{"formula": "GaN/a-Al₀.₇B₀.₃O₁.₀₉N₀.₂₇ interface", "xc": "ML-r2SCAN with hybrid band edges", "remark": "a learned potential made the glass; this method failed a lab check", "conduction band offset of Al₀.₇B₀.₃O₁.₀₉N₀.₂₇ with respect to GaN [eV]": 2.97}
{"formula": "AlGaAs₂/a-La₀.₆Al₀.₄O₁.₅ interface", "xc": "ML-r2SCAN with hybrid band edges", "remark": "a learned potential made the glass; this method failed a lab check", "conduction band offset of La₀.₆Al₀.₄O₁.₅ with respect to AlGaAs₂ [eV]": 1.51}
{"formula": "single-layer WSe₂/a-Hf₀.₉Al₀.₁O₁.₁₉N₀.₅₁ interface", "xc": "ML-r2SCAN with hybrid band edges", "remark": "a learned potential made the glass; this method failed a lab check", "conduction band offset of Hf₀.₉Al₀.₁O₁.₁₉N₀.₅₁ with respect to WSe₂ [eV]": 1.24}
{"formula": "single-layer WSe₂/a-Ti₀.₇Zr₀.₃O₂ interface", "xc": "ML-r2SCAN with hybrid band edges", "remark": "a learned potential made the glass; this method failed a lab check", "conduction band offset of Ti₀.₇Zr₀.₃O₂ with respect to WSe₂ [eV]": -0.08}